Zr5Te4(100) deposited on W5Si3(100) was studied in ML-r2SCAN+rVV10 (remark: this method failed a lab check), where its work of separation equals 1.51 J m-2.
CaSe(100) deposited on La2O2Te(103) was studied in ML-r2SCAN+rVV10 (remark: this method failed a lab check), where its work of separation equals 0.85 J m-2.
Ti5Se4(110) deposited on Co2Si(100) was studied in ML-r2SCAN+rVV10 (remark: this method failed a lab check), where its work of separation equals 2.69 J m-2.
Within ML-r2SCAN+rVV10, F-43m CuBr(110) on R-3m Bi(0001) (remark: this method failed a lab check) is found to have a work of separation of 0.34 J m-2.
Within ML-r2SCAN+rVV10, I4/mmm Mn2Au(001) on P63mc PbI2(0001) [4H polytype] (remark: this method failed a lab check) is found to have a work of separation of 0.51 J m-2.
cubic ZrO2(111) deposited on Te(10-10) was studied in ML-r2SCAN+rVV10 (remark: this method failed a lab check), where its work of separation equals 0.32 J m-2.
Within ML-r2SCAN+rVV10, Cu(110) deposited on CaI2(0001) (remark: this method failed a lab check) is found to have a work of separation of 0.39 J m-2.
Within ML-r2SCAN+rVV10, Cu2GeSe3(010) deposited on cubic CuI(110) (remark: this method failed a lab check) is found to have a work of separation of 0.47 J m-2.